Surrogate-model predictions

* film of cubic TaIr₃(100) on tetragonal Y₂BiO₂(001): ML-estimated r2SCAN+rVV10 work of separation 3.77 J/m2